Estimates for ideal, clean interfaces

[estimated r2SCAN+rVV10] P63/mmc NiAs(10-11) on P-3m1 NiTe2(0001): ideal work of separation = 1.28 J m⁻²
[estimated r2SCAN+rVV10] ZnSe(110) (F-43m) covered by ZnAl2O4(110) (Fd-3m): ideal work of separation = 1.02 J m⁻²
[estimated r2SCAN+rVV10] Ni3S2(01-12) (R32) covered by Tl(10-10) (P63/mmc): ideal work of separation = 1.67 J m⁻²
[estimated r2SCAN+rVV10] Ge4As2Te7(0001) (R-3m) covered by Nb3Si2(110) (P4/mbm) (remark: this method failed a lab check: work of separation): ideal work of separation = 1.65 J m⁻²